A fitted model's guesses for possibly hypothetical materials (not simulated directly):

With ML-r2SCAN+rVV10, we obtain for melt-quenched amorphous Si39Sb16Te22Se23 (at.%) (remark: a learned potential made the glass) a density of 4.18 g/cm³.